Estimates, from a fitted model

Each compound, then its ML-estimated atomic volume [Å³ per atom]
NaNp2Se6 | 25.1
ThV2SeS9 | 23.1
Na2U5MoO19 | 15.42
P-62c Rb3U3Se2O13 | 18.23
K2USiO6 | 15.72
ThZr4Si | 22.8
cubic ThTl3 (Pm-3m) | 27.0
CsNpCuO3 | 18.11
UClO | 18.64
KUHSe2O8 | 15.52
K2PuAs2S8 | 26.2
Zn3ThSe7 | 24.6
KUGe2O7 | 15.80
Th2ScAsO8 | 13.67
ThBrP | 27.1
NaTh2P3O12 | 13.32